Machine-learning estimates, not calculations

h-BN, P replacing a B atom paired with Zr replacing a B atom
functional: ML-estimated HSE06
fixed-charge binding energy (q = +1): 1.11 eV

zinc-blende GaAs (F-43m), one K atom in an interstitial position as a nearest neighbour of a single C atom replacing As
functional: ML-predicted HSE06
equilibrium binding energy at mid-gap: 0.31 eV

zinc-blende GaP, Zn substituting for Ga in the first coordination shell of the Cl-on-P substitution
functional: ML-HSE06
binding energy (positive if they attract) (between neutral defects): 2.4 eV

anatase TiO2, Ba_Ti-In_Ti pair
functional: ML-estimated HSE06
fixed-charge binding energy (q = +1): 0.36 eV